Values estimated by a neural network for materials that may not exist (not calculations):

ML-r²SCAN+rVV10 run on Rb2PbZrTe4 (P2/m) finished: me* = 0.59 mₑ
ML-r²SCAN+rVV10 run on Cs3SbS4 (Ima2) finished: me* = 1.12 mₑ
ML-r²SCAN+U run on Sr3Al2O6 (tristrontium aluminate) (#167) finished: me* = 0.42 mₑ
ML-r²SCAN run on GaSr2BaO4F (#140) finished: me* = 0.45 mₑ
ML-r²SCAN run on Ba4B6Se13 (#217) finished: me* = 0.94 mₑ
ML-r²SCAN+U run on MnCoYO5 (#2) finished: me* = 2.68 mₑ
ML-r²SCAN+rVV10 run on C6H6IN5 (#4) finished: me* = 7.2 mₑ
ML-r²SCAN run on CdSr3Cl4F4 (#99) finished: me* = 0.56 mₑ
ML-r²SCAN run on VTlK2As2O10 (#5) finished: me* = 2.20 mₑ
ML-r²SCAN+rVV10 run on GaBeAgTe3 (#19) finished: me* = 0.38 mₑ
ML-r²SCAN+rVV10 run on K2Cd2Te3 (Pca21) finished: me* = 0.196 mₑ
ML-r²SCAN run on Cd3FeRb4F12 (#229) finished: me* = 0.46 mₑ
ML-r²SCAN+rVV10 run on ZnHfSe3 (P21/m) finished: me* = 0.62 mₑ
ML-r²SCAN+rVV10 run on C5H11F4N2P (#2) finished: me* = 4.1 mₑ
ML-HSE06 without spin-orbit coupling, over all directions run on Nb2Ba2O7 (#63), carriers: electrons finished: me* = 1.05 mₑ
ML-r²SCAN+rVV10 run on SBr2 (sulfur(II) bromide) (#1) finished: me* = 1.57 mₑ
ML-r²SCAN run on eulytite (bismuth orthosilicate) finished: me* = 2.61 mₑ
ML-r²SCAN run on Sr2Pb4W3O15 (Pbcn) finished: me* = 1.79 mₑ
ML-r²SCAN run on Os3ReZn4Y8O24 (#10) finished: me* = 7.6 mₑ
ML-r²SCAN+U run on CuVMg4P2O11 (#160) finished: me* = 10.2 mₑ
ML-r²SCAN run on Hf2P3RuN9 (#5) finished: me* = 1.26 mₑ
ML-r²SCAN+U run on MnPdF4 (R-3) finished: me* = 3.5 mₑ
ML-r²SCAN+rVV10 run on Na2RaMgBi2 (Pmc21) finished: me* = 0.086 mₑ
ML-r²SCAN run on Zn4Na10O9 (#115) finished: me* = 0.36 mₑ